ML-r²SCAN with HSE06's shift predicts that glassy LaTiYOx (La:Ti:Y = 62:27:11) (remark: a learned potential made the glass; this method failed a lab check) has an estimated Eg (Tauc) of 4.70 eV.
ML-r²SCAN with HSE06's shift predicts that glassy Ga–Si–Se (31 at.% Ga, 30 at.% Si and 39 at.% Se) (remark: a learned potential made the glass; this method failed a lab check) has an estimated Eg (Tauc) of 1.40 eV.
ML-r²SCAN with HSE06's shift gives glassy YTaAlOx (Y:Ta:Al = 38:35:27) (remark: a learned potential made the glass; this method failed a lab check) an estimated Eg (Tauc) of 5.06 eV.
ML-r²SCAN with HSE06's shift gives glassy AlHfZrOx (Al:Hf:Zr = 64:26:10) (remark: a learned potential made the glass; this method failed a lab check) an estimated Eg (Tauc) of 5.65 eV.
ML-r²SCAN with HSE06's shift gives glassy TaInOx (Ta:In = 53:47) (remark: a learned potential made the glass; this method failed a lab check) an estimated Eg (Tauc) of 4.24 eV.
ML-r²SCAN with HSE06's shift predicts that glassy AlBaOx (Al:Ba = 87:13) (remark: a learned potential made the glass; this method failed a lab check) has an estimated Eg (Tauc) of 5.65 eV.
ML-r²SCAN with HSE06's shift predicts that amorphous Al40Mg29Hf23Y8 oxide (remark: a learned potential made the glass; this method failed a lab check) has an estimated Eg (Tauc) of 5.69 eV.
ML-r²SCAN with HSE06's shift predicts that glassy GaSnLaOx (Ga:Sn:La = 48:33:19) (remark: a learned potential made the glass; this method failed a lab check) has an estimated Eg (Tauc) of 3.30 eV.
ML-r²SCAN with HSE06's shift gives amorphous Zr55La45 oxide (remark: a learned potential made the glass; this method failed a lab check) an estimated Eg (Tauc) of 5.21 eV.
ML-r²SCAN with HSE06's shift predicts that amorphous Si67Mg33 oxynitride with 60% N (remark: a learned potential made the glass; this method failed a lab check) has an estimated Eg (Tauc) of 4.84 eV.
ML-r²SCAN with HSE06's shift gives glassy W–As–Te–S (33 at.% W, 42 at.% As, 8 at.% Te and 17 at.% S) (remark: a learned potential made the glass; this method failed a lab check) an estimated Eg (Tauc) of 1.68 eV.
ML-r²SCAN with HSE06's shift gives glassy In–Se–S (22 at.% In, 48 at.% Se and 30 at.% S) (remark: a learned potential made the glass; this method failed a lab check) an estimated Eg (Tauc) of 1.42 eV.
ML-r²SCAN with HSE06's shift gives amorphous Al53La37Sc10 oxide (remark: a learned potential made the glass; this method failed a lab check) an estimated Eg (Tauc) of 5.79 eV.
ML-r²SCAN with HSE06's shift predicts that amorphous La60Al26Zr8Hf6 oxide (remark: a learned potential made the glass; this method failed a lab check) has an estimated Eg (Tauc) of 5.35 eV.
ML-r²SCAN with HSE06's shift predicts that glassy Ge–Sb–S (20 at.% Ge, 45 at.% Sb and 35 at.% S) (remark: a learned potential made the glass; this method failed a lab check) has an estimated Eg (Tauc) of 0.46 eV.
ML-r²SCAN with HSE06's shift predicts that amorphous Ta45P21La20Ca14 oxide (remark: a learned potential made the glass; this method failed a lab check) has an estimated Eg (Tauc) of 5.13 eV.
ML-r²SCAN with HSE06's shift gives glassy AlHfSiOx (Al:Hf:Si = 49:43:8) (remark: a learned potential made the glass; this method failed a lab check) an estimated Eg (Tauc) of 5.83 eV.
ML-r²SCAN with HSE06's shift predicts that glassy As–Sb–Se (14 at.% As, 35 at.% Sb and 51 at.% Se) (remark: a learned potential made the glass; this method failed a lab check) has an estimated Eg (Tauc) of 1.17 eV.
ML-r²SCAN with HSE06's shift predicts that glassy SrSiPOx (Sr:Si:P = 61:28:11) (remark: a learned potential made the glass; this method failed a lab check) has an estimated Eg (Tauc) of 5.56 eV.
ML-r²SCAN with HSE06's shift gives glassy ZrScTaMgOx (Zr:Sc:Ta:Mg = 46:31:14:9) (remark: a learned potential made the glass; this method failed a lab check) an estimated Eg (Tauc) of 5.05 eV.
ML-r²SCAN with HSE06's shift predicts that glassy ZnHfGaAlOx (Zn:Hf:Ga:Al = 57:22:11:10) (remark: a learned potential made the glass; this method failed a lab check) has an estimated Eg (Tauc) of 3.51 eV.
ML-r²SCAN with HSE06's shift gives glassy ZrGeBaOx (Zr:Ge:Ba = 40:30:30) (remark: a learned potential made the glass; this method failed a lab check) an estimated Eg (Tauc) of 5.29 eV.
ML-r²SCAN with HSE06's shift predicts that glassy GeBiTiOx (Ge:Bi:Ti = 48:35:17) (remark: a learned potential made the glass; this method failed a lab check) has an estimated Eg (Tauc) of 4.07 eV.
ML-r²SCAN with HSE06's shift gives glassy Sb–Te–Se (27 at.% Sb, 25 at.% Te and 48 at.% Se) (remark: a learned potential made the glass; this method failed a lab check) an estimated Eg (Tauc) of 0.91 eV.
ML-r²SCAN with HSE06's shift gives glassy Ge–As–Te–Se (19 at.% Ge, 1 at.% As, 36 at.% Te and 44 at.% Se) (remark: a learned potential made the glass; this method failed a lab check) an estimated Eg (Tauc) of 1.05 eV.
ML-r²SCAN with HSE06's shift gives glassy Al-Si-B-O-N (cation ratio Al:Si:B = 60:26:14, N/(N+O) = 0.64) (remark: a learned potential made the glass; this method failed a lab check) an estimated Eg (Tauc) of 4.61 eV.
ML-r²SCAN with HSE06's shift gives glassy Sb–Te–Se (36 at.% Sb, 31 at.% Te and 33 at.% Se) (remark: a learned potential made the glass; this method failed a lab check) an estimated Eg (Tauc) of 0.91 eV.
ML-r²SCAN with HSE06's shift predicts that glassy SiYGeOx (Si:Y:Ge = 75:14:11) (remark: a learned potential made the glass; this method failed a lab check) has an estimated Eg (Tauc) of 6.26 eV.
ML-r²SCAN with HSE06's shift predicts that glassy CaZrOx (Ca:Zr = 57:43) (remark: a learned potential made the glass; this method failed a lab check) has an estimated Eg (Tauc) of 5.25 eV.
ML-r²SCAN with HSE06's shift predicts that glassy Ge–Si–Se (52 at.% Ge, 13 at.% Si and 35 at.% Se) (remark: a learned potential made the glass; this method failed a lab check) has an estimated Eg (Tauc) of 0.75 eV.
ML-r²SCAN with HSE06's shift gives glassy Hf-Sc-Si-O-N (cation ratio Hf:Sc:Si = 86:9:5, N/(N+O) = 0.14) (remark: a learned potential made the glass; this method failed a lab check) an estimated Eg (Tauc) of 4.22 eV.
ML-r²SCAN with HSE06's shift gives amorphous Si64Al28In8 oxide (remark: a learned potential made the glass; this method failed a lab check) an estimated Eg (Tauc) of 5.19 eV.